Q: What does ML-HSEsol give for ordered Cd$_{0.75}$Zn$_{0.25}$S [I$\bar{4}$2m]?
A: The high-frequency dielectric constant is 5.2.

Task: estimate the ML-r²SCAN result for Hf$_{4}$InC$_{2}$S [P$\bar{6}$m2].
Answer: K$_{0}$ 157 GPa

Q: What does ML-r²SCAN+rVV10 give for the (111) surface plane of Cd$_{2}$Ga$_{3}$P$_{3}$Se$_{2}$ [Cmm2] (from the bulk band edges)?
A: The E$_{vac}$ − E$_{VBM}$ is 5.5 eV.

Task: estimate the ML-r²SCAN result for HgCd3Pb2 [R-3m].
Answer: shear modulus 7 GPa

Task: estimate the ML-r²SCAN+rVV10 result for Mg$_{3}$BeAgSb$_{3}$ [P1].
Answer: predicted bandgap 0.6 eV

Task: estimate the ML-r²SCAN+rVV10 result for Ba$_{3}$TeS$_{2}$ [Immm] (temperature: 300 K).
Answer: isotopically pure lattice thermal conductivity 4 W/m-K

Task: estimate the ML-PBEsol result for TlAmTe$_{2}$ [R$\bar{3}$m].
Answer: electrical resistivity at 300 K 87 μΩ-cm

Task: estimate the ML-r²SCAN result for Ba$_{2}$SrUO$_{6}$ [P2$_{1}$/c] (remark: without LO-TO splitting).
Answer: ω$_{max}$(Γ) 718 cm⁻¹

Q: What does an ML model of a dielectric-dependent hybrid+SOC give for La0.5Y0.5InO3/SrZrO3 on LaAl0.5Y0.5O3(001) (remark: this method failed a lab check)?
A: The conduction band offset E$_{c}$(SrZrO$_{3}$) − E$_{c}$(La$_{0.5}$Y$_{0.5}$InO$_{3}$) is 0.4 eV.

Q: What does ML-r²SCAN+rVV10 give for Pn-3m SiC2N4(100) on F-43m GaP(110) (remark: this method failed a lab check)?
A: The work of interfacial separation is 1.0 J/m2.

Task: estimate the ML-HSE06 result for Hf$_{2}$Ti$_{2}$BeZn$_{3}$N$_{8}$ [P$\bar{1}$].
Answer: formation energy per atom -1.1 eV atom⁻¹

Task: estimate the ML-r²SCAN+rVV10 result for Bi$_{2}$TeO$_{6}$(010) (Cmce) grown on Sc$_{2}$O$_{2}$S(0001) (P6$_{3}$/mmc) (remark: this method failed a lab check).
Answer: work of interfacial separation 1.4 J/m2

Q: What does ML-r²SCAN give for the IrZn$_{3}$/a-SiO$_{2}$ interface (remark: a learned potential made the glass; this method failed a lab check)?
A: The WF_eff is 3.8 eV.

Q: What does ML-r²SCAN give for the (121) surface of Cs3LaAs2 [Ibam]?
A: The E$_{vac}$ − E$_{VBM}$ is 1.9 eV.

Q: What does ML-r²SCAN+rVV10 give for the (021) surface plane of Be$_{2}$Zn$_{2}$OS$_{3}$ [C2] (from the bulk band edges)?
A: The E$_{vac}$ − E$_{VBM}$ is 6.5 eV.

Q: What does ML-r²SCAN and r²SCAN+rVV10 give for NiAg$_{3}$Au$_{5}$F$_{24}$ [C2]?
A: The high-frequency dielectric constant is 6.0.